Predictions of a model fitted to DFT for materials that may not exist (not simulated directly):

## Rb₂CaEuBi₂ [P4̄m2], europium vacancy, growth conditions most conducive to defect formation
ML-r2SCAN+rVV10 with HSE06 band edges results
remark: further charges may be stable
defect formation enthalpy with the Fermi energy at midgap: 1.23 eV

## NdCu₂Zr₂ [I4/mmm], (114) slab
ML-r²SCAN results
meta-GGA (r2SCAN) adsorption energy for *H: -1.12 eV

## Ba2PbTiO6 [Pm], (011) surface
ML-r²SCAN results
surface energy σ: 0.94 J/m²

## Nd₃TmO₆ [R3̄], (101̄4) slab
ML-r²SCAN results
remark: 4f levels left out
ionization potential (IP): 4.42 eV